Surrogate-model predictions for possibly hypothetical materials (not simulated directly)

Compound & Symmetry & Theory & Imaginary dielectric function ε_2 (interband only) at 2 eV \\
\hline
La2PdNi3 & P6/mmm, No. 191 & ML-r²SCAN & 25.3 \\
La2Pd2Te & P2, No. 3 & ML-r²SCAN & 12.9 \\
CeMg3Ga2 & Immm, No. 71 & ML-r²SCAN & 28.1 \\
Y3ZrN & P4/mbm, No. 127 & ML-r2SCAN+rVV10 & 13.4 \\
In2CuMo3S6 & Pmma, No. 51 & ML-r²SCAN & 8.4 \\
Ti4TeS2 & Cmcm, No. 63 & ML-r²SCAN & 18.2 \\
HfNbGeC & P-3m1 & ML-r²SCAN & 18.4 \\
Au7CuGe2Sb2 & I4/mmm & ML-r²SCAN & 16.9 \\
AuSnTe4 & C2/m, No. 12 & ML-r2SCAN+rVV10 & 14.8 \\
Ti4BSe3 & Cmmm, No. 65 & ML-r2SCAN+rVV10 & 12.8 \\
La2Zn3Al & Fmmm & ML-r²SCAN & 16.5 \\
Y3ScP4 & Cmmm, No. 65 & ML-r²SCAN & 11.1 \\
BaPdNiIn2 & P4/nmm, No. 129 & ML-r²SCAN & 12.2 \\
Ca8Y7Mg5Rh9 & Fmm2 & ML-r²SCAN & 13.9 \\
Ni12ZnIn3 & P4/mmm, No. 123 & ML-r²SCAN & 18.4 \\
Nb3Cr & R-3m, No. 166 & ML-r²SCAN & 28.3 \\
La2Mg2Ag & P4/mbm, No. 127 & ML-r²SCAN & 16.2 \\
La3Cu2In & P4/mmm, No. 123 & ML-r²SCAN & 18.8 \\
Sr2Ni4GeP3 & P4mm & ML-r²SCAN & 8.1 \\
Ca2Mo7Ga & P-4m2, No. 115 & ML-r²SCAN & 26.0 \\
K2AuAs2 & C2/m, No. 12 & ML-r²SCAN & 4.72 \\
Sc2Ta7V4In2Cu11 & P4/mmm, No. 123 & ML-r²SCAN & 19.7 \\
MgScHf2N4 & Imma, No. 74 & ML-r²SCAN & 0.291 \\
La3OsCl3 & P21/m & ML-r2SCAN+rVV10 & 6.16 \\